These calculated values have been blurred a little, so none is exact

With approximate HSE06, we obtain for N on O's site next to Zn on Ga's site in β-Ga2O3 [C2/m] (remark: the host may rearrange around N_O–Zn_Ga(+4)) a (4+/3+) charge transition level above the VBM of 0.3 eV.
With approximate HSE06, we obtain for a pair made of B at the C position and Ga at the Si position in 4H-carborundum (remark: B_C–Ga_Si(+4) can rearrange into a lower defect; B_C–Ga_Si(+4) may not be converged; at or just beyond a band edge in HSE06) a (4+/0) charge transition level above the VBM of 0.03 eV.
Calculations on a pair made of Ca at the La position and N at the O position in rhombohedral perovskite lanthanum aluminium oxide with approximate HSE06 yield a (4+/3+) charge transition level above the VBM of 0.2 eV.
With approximate HSE06, we obtain for a pair made of O at the N position and interstitial F in wurtzite gallium mononitride (remark: O_N–F_i(+2) can rearrange into a lower defect) a (2+/0) charge transition level above the VBM of -0.01 eV.
Calculations on interstitial H next to interstitial O in HfO2 [Pca21] with approximate HSE06 yield a (1−/3−) charge transition level above the VBM of 4.91 eV.
Calculations on Ti on Hf's site in HfZrO4 [Pc] (an ordered alloy) with approximate HSE06 yield a (1+/0) charge transition level above the VBM of 0.03 eV.
Calculations on a pair made of La at the Ca position and a F monovacancy in fluorite calcium difluoride with approximate HSE06 yield a (1−/2−) charge transition level above the VBM of 9.9 eV.
Calculations on a pair made of N at the O position and interstitial H in bixbyite scandium sesquioxide with approximate HSE06 (remark: N_O–H_i(+5) may not be converged) yield a (5+/3+) charge transition level above the VBM of 0.51 eV.
Calculations on a pair made of Si at the As position and Zn at the Ga position in ZB gallium monoarsenide with approximate HSE06 yield a (1−/2−) charge transition level above the VBM of 0.9 eV.
Calculations on a pair made of F at the O position and N at the O position in InGaZnO4 (indium gallium zinc oxide) [#10] (ordered alloy) with approximate HSE06 (remark: F_O–N_O(+4) may not be converged) yield a (4+/3+) charge transition level above the VBM of 0.11 eV.
With approximate HSE06, we obtain for a pair made of In at the Sn position and an O monovacancy in tetragonal tin(II) oxide a (1+/1−) charge transition level above the VBM of 0.62 eV.
Calculations on a pair made of C at the N position and Ge at the Si position in β-trisilicon tetranitride [#176] with approximate HSE06 yield a (1+/0) charge transition level above the VBM of 1.14 eV.
With approximate HSE06, we obtain for Si on Zn's site next to interstitial H in wurtzite ZnO [P63mc] a (3+/1+) charge transition level above the VBM of 2.56 eV.
Calculations on C on Ge's site next to C on Ge's site in diamond-cubic Ge [Fd-3m] with approximate HSE06 yield a (2−/3−) charge transition level above the VBM of 0.68 eV.
Calculations on a pair made of N at the S position and Ta at the W position in tungstenite (tungsten(IV) sulfide) [#194] with approximate HSE06 yield a (1−/2−) charge transition level above the VBM of 0.55 eV.